Surrogate-model predictions

HfO2 (space group Pca21), Ni on Hf's site next to Si on Hf's site
functional: ML-estimated hybrid DFT (HSE06)
E_bind (isolated defects minus complex) for Ni(Hf)³⁻ + Si(Hf)²⁻ -> (Ni(Hf)–Si(Hf))⁵⁻: -0.15 eV